Estimates for ideal, clean interfaces

R-3m RbLuO2(10-14) on P63mc CuI(11-20) / ML-predicted r2SCAN+rVV10 / work of interfacial separation: 0.57 J m⁻²
SrHfO₃ (001) on top of K₂MgH₄ (001) / ML-predicted r2SCAN+rVV10 / work of interfacial separation: 0.44 J m⁻²
P63/mmc Ti2GaC(0001) on P63/mmc Hf(0001) / ML-predicted r2SCAN+rVV10 / work of interfacial separation: 4.41 J m⁻²
Zr₃Ge (100) on top of YZn (100) / ML-predicted r2SCAN+rVV10 / work of interfacial separation: 2.91 J m⁻²
AlB₂ (0001) on top of Si (111) / ML-predicted r2SCAN+rVV10 (remark: this method failed a lab check: work of separation) / work of interfacial separation: 2.18 J m⁻²
P4132 Nb3Al2C(100) on Pm-3m NiAl(110) / ML-predicted r2SCAN+rVV10 / work of interfacial separation: 3.22 J m⁻²
Ta₃AlC₂ (0001) on top of Ti₃AlC₂ (0001) / ML-predicted r2SCAN+rVV10 / work of interfacial separation: 5.4 J m⁻²
Ti₃InN (100) on top of PtSb (10-10) / ML-predicted r2SCAN+rVV10 / work of interfacial separation: 2.15 J m⁻²
Mo₃Te₄ (10-11) on top of Os (10-10) / ML-predicted r2SCAN+rVV10 / work of interfacial separation: 2.02 J m⁻²
TaNi₂ (110) on top of BaTe₃ (100) / ML-predicted r2SCAN+rVV10 (remark: this method failed a lab check: work of separation) / work of interfacial separation: 2.6 J m⁻²
BeO (0001)A on top of BaNiO₃ (10-10) / ML-predicted r2SCAN+rVV10 / work of interfacial separation: 1.09 J m⁻²
Pm-3m LaMg(110) on R-3m Pt3Te4(0001) / ML-predicted r2SCAN+rVV10 / work of interfacial separation: 1.68 J m⁻²
ZrSiS (001) on top of BaMg₂Bi₂ (0001) / ML-predicted r2SCAN+rVV10 (remark: this method failed a lab check: work of separation) / work of interfacial separation: 0.47 J m⁻²
Zr (10-11) on top of Cd (0001) / ML-predicted r2SCAN+rVV10 / work of interfacial separation: 2.31 J m⁻²
CuAu (001) on top of ZrRh₃ (100) / ML-predicted r2SCAN+rVV10 / work of interfacial separation: 3.95 J m⁻²
Tb (0001) on top of SiO₂ (101) [P4₁2₁2] / ML-predicted r2SCAN+rVV10 (remark: this method failed a lab check: work of separation) / work of interfacial separation: 3.2 J m⁻²